Estimated by a model fitted to DFT

At the ML-r2SCAN+rVV10 level, Hf₂Si(211) covered by YbSi₂(112̄0) shows an ideal work of separation of 2.7 J/m².
At the ML-r2SCAN+rVV10 level, the Ca(001)/RhSi(110) interface (remark: this method has passed no lab check, and failed one on pairs that react) shows an ideal work of separation of 2.3 J/m².
At the ML-r2SCAN+rVV10 level, P4/mmm CoPt(001) on R-3m CuAlO2(11-20) (remark: this method failed a lab check: work of separation) shows an ideal work of separation of 1.6 J/m².
At the ML-r2SCAN+rVV10 level, P-6m2 WN(10-10) on P6/mmm LaCu2(0001) shows an ideal work of separation of 2.6 J/m².
At the ML-r2SCAN+rVV10 level, DyH₂(111) covered by Ho(101̄1) shows an ideal work of separation of 1.7 J/m².
According to ML-r2SCAN+rVV10, GeS(100) covered by SrAg₅(0001) (remark: this method failed a lab check: work of separation) has an ideal work of separation of 0.9 J/m².
At the ML-r2SCAN+rVV10 level, LaRh(010) covered by BaNb₄O₆(001) shows an ideal work of separation of 1.5 J/m².
According to ML-r2SCAN+rVV10, Cr₃C₂(101) covered by NbRu(101) has an ideal work of separation of 4.9 J/m².
According to ML-r2SCAN+rVV10, CuInO₂(011̄2) covered by V₂GaC(0001) (remark: this method failed a lab check: work of separation) has an ideal work of separation of 2.9 J/m².
According to ML-r2SCAN+rVV10, cubic NbN(100) covered by Bi(0001) has an ideal work of separation of 0.8 J/m².
At the ML-r2SCAN+rVV10 level, Im-3m V(100) on F-43m TiNiSn(110) (remark: this method failed a lab check: work of separation) shows an ideal work of separation of 3.6 J/m².
At the ML-r2SCAN+rVV10 level, BaCu₂O₂(100) covered by TiAl(101) (remark: this method failed a lab check: work of separation) shows an ideal work of separation of 2.1 J/m².
According to ML-r2SCAN+rVV10, Pm-3m NdB6(111) on Pm-3m CsCl(110) (remark: this method failed a lab check: work of separation) has an ideal work of separation of 0.4 J/m².
According to ML-r2SCAN+rVV10, ScSe(100) covered by cubic TaN(100) has an ideal work of separation of 1.2 J/m².
At the ML-r2SCAN+rVV10 level, PtSe₂(0001) covered by PtTe₂(0001) shows an ideal work of separation of 0.3 J/m².
At the ML-r2SCAN+rVV10 level, Sr₄P₂O(110) covered by Rh₂P(111) (remark: this method failed a lab check: work of separation) shows an ideal work of separation of 1.1 J/m².
At the ML-r2SCAN+rVV10 level, Sb₂S₃(100) covered by CuGaSe₂(110) shows an ideal work of separation of 0.3 J/m².
According to ML-r2SCAN+rVV10, TiCoSb(110) covered by ZnAl₂S₄(110) has an ideal work of separation of 1.5 J/m².
At the ML-r2SCAN+rVV10 level, Cs₂GeF₆(110) covered by BaBiO₃(101̄) shows an ideal work of separation of 0.7 J/m².
At the ML-r2SCAN+rVV10 level, AuZn(100) covered by Ag(100) shows an ideal work of separation of 2.2 J/m².
According to ML-r2SCAN+rVV10, the Cr(110)/VSi₂(0001) interface (remark: this method has passed no lab check, and failed one on pairs that react) has an ideal work of separation of 4.7 J/m².
At the ML-r2SCAN+rVV10 level, Im-3m Ir3Ge7(110) on P42/mnm GeO2(110) (remark: this method failed a lab check: work of separation) shows an ideal work of separation of 1 J/m².
According to ML-r2SCAN+rVV10, Ni₃S₂(213̄1) covered by Au(110) has an ideal work of separation of 1.3 J/m².
According to ML-r2SCAN+rVV10, Ti₃Se₄(101̄0) covered by TiSi₂(010) [Cmcm] has an ideal work of separation of 2 J/m².
At the ML-r2SCAN+rVV10 level, Ti₂GaC(0001) covered by TaTe₂(201̄) shows an ideal work of separation of 2.3 J/m².
At the ML-r2SCAN+rVV10 level, Im-3m Nb(100) on Fm-3m NaBr(110) (remark: this method failed a lab check: work of separation) shows an ideal work of separation of 0.7 J/m².
At the ML-r2SCAN+rVV10 level, SrPd₂(111) covered by NbTe₄(111) shows an ideal work of separation of 1.9 J/m².
According to ML-r2SCAN+rVV10, TaSe₃(001) covered by NbPd₃(101) has an ideal work of separation of 2.5 J/m².
According to ML-r2SCAN+rVV10, Sr₂SnS₄(100) covered by TiNiSn(110) has an ideal work of separation of 1.6 J/m².
According to ML-r2SCAN+rVV10, Cu₂CdSiTe₄(001) covered by SrMg₂As₂(101̄1) has an ideal work of separation of 0.7 J/m².
At the ML-r2SCAN+rVV10 level, Ti₂N(110) covered by MnSb(101̄1) shows an ideal work of separation of 3.3 J/m².
According to ML-r2SCAN+rVV10, BiAlO₃(112̄0) covered by TlCl(110) has an ideal work of separation of 0.8 J/m².